Estimated by a model fitted to DFT

Within estimated r2SCAN+rVV10, β-Ta₂N(112̄1̄) on top of hexagonal ZrB₂(0001) is found to have an ideal work of separation of 5.42 J m⁻².
La(111)/Al-terminated Ti₂AlN(0001) (211 MAX structure) was studied in estimated r2SCAN+rVV10 (remark: this method has passed no lab check, and failed one on pairs that react), where its ideal work of separation equals 2.35 J m⁻².